Surrogate-model predictions

hexagonal SrPd5 (11-21)/tetragonal MgGeAs2 (110) was studied in surrogate r²SCAN+rVV10 (remark: this method failed a lab check: work of separation), where its work of separation equals 2.18 J/m2.
Within surrogate r²SCAN+rVV10, cubic ScRh3 (110)/cubic HoMg (100) is found to have a work of separation of 4.34 J/m2.
Within surrogate r²SCAN+rVV10, cubic LuMg (110)/monoclinic ScTaO4 (110) (remark: this method failed a lab check: work of separation) is found to have a work of separation of 2.03 J/m2.
cubic Mo (111)/cubic FeSi (110) was studied in surrogate r²SCAN+rVV10 (remark: this method failed a lab check: work of separation), where its work of separation equals 4.42 J/m2.
Within surrogate r²SCAN+rVV10, tetragonal Ni2B (110)/hexagonal CaAgAs (10-10) (remark: this method failed a lab check: work of separation) is found to have a work of separation of 2.92 J/m2.
Within surrogate r²SCAN+rVV10, P63/mmc Ti(10-11) on Pm-3m HoHg(111) is found to have a work of separation of 2.92 J/m2.
Fm-3m SrSe(100) on Pn-3m Ag2O(100) was studied in surrogate r²SCAN+rVV10, where its work of separation equals 1.33 J/m2.
cubic ScPt3 (110)/orthorhombic ZnSb (100) was studied in surrogate r²SCAN+rVV10 (remark: this method failed a lab check: work of separation), where its work of separation equals 2.84 J/m2.
P4/mmm Sr2Nb5O9(001) on R-3 Y6WO12(11-20) was studied in surrogate r²SCAN+rVV10 (remark: this method failed a lab check: work of separation), where its work of separation equals 1.43 J/m2.
a Cd (0001)/Mo-terminated MoB2 (0001) (rhombohedral MoB2 structure) stack was studied in surrogate r²SCAN+rVV10 (remark: this method has passed no lab check, and failed one on pairs that react), where its work of separation equals 2.93 J/m2.
Within surrogate r²SCAN+rVV10, hexagonal Ho (0001)/trigonal Ta2C (10-10) is found to have a work of separation of 4.47 J/m2.
Within surrogate r²SCAN+rVV10, monoclinic Y2MoO6 (100)/tetragonal BaSrTi2O6 (110) [perovskite (100)] is found to have a work of separation of 1.51 J/m2.